Approximate values from a learned model for real and hypothetical materials:

At the ML-r2SCAN level, IrMgRh2 [I4/mmm, #139] shows an estimated band gap of 0.00 eV.

According to ML-r2SCAN, PdRh4Sb3Y2 [Pmma, #51] has an estimated band gap of 0.00 eV.

At the ML-r2SCAN level, Li3Y8O11 [Pm-3n] shows an estimated band gap of 0.00 eV.

At the ML-r2SCAN level, GeIn [Cmcm, #63] shows an estimated band gap of 0.00 eV.

At the ML-r2SCAN level, PtScZr [P-6m2, #187] shows an estimated band gap of 0.00 eV.

At the ML-r2SCAN level, Ba3TiO5 [P1] shows an estimated band gap of 3.51 eV.

According to ML-r2SCAN, K2O11Si2V2Zn [P-3m1, #164] has an estimated band gap of 3.32 eV.

According to ML-r2SCAN+rVV10, C10H14ClMnTc5O5 [P-1, #2] has an estimated band gap of 1.30 eV.

At the ML-LDA level, InSc2Zr [Fm-3m, #225] shows an estimated band gap of 0.00 eV.

According to ML-r2SCAN, Ga3Pd6Pt6Ta2 [P-3m1, #164] has an estimated band gap of 0.00 eV.

According to ML-r2SCAN, Ca2AuBi [P4/mmm] has an estimated band gap of 0.00 eV.

At the ML-r2SCAN+rVV10 level, Cr2O12SSe [R32, #155] shows an estimated band gap of 1.12 eV.

According to ML-r2SCAN, In5IrMoPdRh5Zr [P4mm, #99] has an estimated band gap of 0.00 eV.

According to ML-r2SCAN+U, As2Ca3Se8 [P21/c, #14] has an estimated band gap of 0.95 eV.

According to ML-r2SCAN+U+rVV10, Br6NaRb2Ti [C2/m, #12] has an estimated band gap of 1.63 eV.

At the ML-r2SCAN level, Na3O [Pm-3m, #221] shows an estimated band gap of 0.00 eV.

According to ML-r2SCAN+rVV10, Ga2La5Rb2Te6 [Fmmm, #69] has an estimated band gap of 0.00 eV.

At the ML-r2SCAN level, GeLa2Pd5Pt10Sn2 [C2/m, #12] shows an estimated band gap of 0.00 eV.

At the ML-r2SCAN level, HfZrNi [Ima2] shows an estimated band gap of 0.00 eV.

At the ML-r2SCAN+U level, B2O5V2 [P-1, #2] shows an estimated band gap of 2.35 eV.

At the ML-r2SCAN+D4 level, B2Mo2O9 [R32, #155] shows an estimated band gap of 2.69 eV.

According to ML-r2SCAN, Co2IrTa [Im-3m, #229] has an estimated band gap of 0.00 eV.

According to ML-r2SCAN+U+rVV10, BiCl6MnNa [P-31c, #163] has an estimated band gap of 3.98 eV.

According to ML-r2SCAN+rVV10, Cl2I6KNaTl2 [R3m, #160] has an estimated band gap of 0.73 eV.